Estimates, from a fitted model

For each compound: ML-estimated modulus of compression [GPa]; ML-estimated volume per atom [Å³ per atom]; ML-estimated total thermal conductivity [W/(m K)]; ML-estimated Vickers hardness [GPa]; ML-estimated highest optical phonon frequency [cm⁻¹]
LiMoO3 123 10.4 12.7 6.5 776
Cr2GeO4 133 11.1 3.61 10.8 722
AuCl0.79Br0.21O [R-3] 42.9 19.4 2.37 1.94 655
CdO2Ru 159 12.4 19.3 5.5 589
Cs3Pb2Br7 12.4 40 0.304 0.346 120
Li3O 46.0 10.3 53 1.76 487
Mn4Sb2O9 148 11.8 4.56 7.1 713
Sr2Y3Cu3Ir2O15 148 12.2 2.80 7.7 686
Ru0.86Au0.14 282 14.1 65 3.38 261
CuSi 119 14.0 46.2 6.7 383
V4.95Al0.05NiH20NO22 34.7 9.6 1.76 2.02 3084
MgNi2O3 176 9.2 15.7 7.3 520
Y2CO5 126 12.1 3.32 6.3 1574
AlSmS3 84 20 1.31 3.93 442
Ca0.4Sr0.6F2 72 15.1 3.95 1.56 358
TiW2 245 16.5 54 8.8 348
Ba0.9Sn0.1Nb2O6 109 13.7 1.70 6.0 919
Hf2Sm2RuO9 173 12.6 2.12 12.1 771
SrCoAsF 72 17.6 5.0 4.15 338
NiTa3Te6 [P6322] 52 25 1.73 2.81 231
ScCoO3 215 9.4 7.3 14.2 690
Ag(FeSb3)4 90 22 2.20 4.47 254
Rb3GaH6 13.2 19.2 1.31 1.53 1666
PdSb1.42Zn0.58 93 21 17.0 4.48 200
Ba2F6Pt 56 17.0 1.50 2.29 539
AgBTe4 [P2/c] 27.3 28 1.01 1.64 613
CrHfBiO6 119 13.3 2.25 5.8 854
SeMgCdGe 46.2 23 1.46 1.82 285
ordered CsTe0.5S1.5 13.1 36 0.59 0.99 401
Ti4Pt2C 225 14.2 4.80 9.5 608
Sc1.3Zr0.1F2.7 74 13.1 2.63 5.9 525
La3PrAs4 78 28 1.80 4.05 192